ML estimates for known or invented materials (not calculations).

Calculations on CaFe2O4-type BaLa2O4 (temperature: 300 K) with ML-DFT-r2SCAN yield a lattice thermal diffusivity of 0.97 mm²/s.